Neural-network predictions for possibly hypothetical materials (not calculations)

Calculations on O vacancy in CdPd2(PO4)2 (Fddd) (in the growth that favours it most) with ML-r2SCAN with HSE06 band edges (remark: further charges may be stable) yield a formation energy with Fermi level in mid gap of 2.02 eV.

With ML-r2SCAN+rVV10 with HSE06 band edges, we obtain for N_S in WSeS (tungsten sulfoselenide) (#187) (at the allowed chemical potentials that minimize its formation energy) (remark: further charges may be stable) a formation energy with Fermi level in mid gap of 1.24 eV.

Calculations on BaMn2Ti2O7 (#44) with ML-r2SCAN+U and HSE06 yield a static dielectric constant of 18.0.

With ML-r2SCAN+rVV10 with HSE06 band edges, we obtain for niobium diselenide/ML antimony telluride (remark: this method failed a lab check) an electron barrier of 0.55 eV.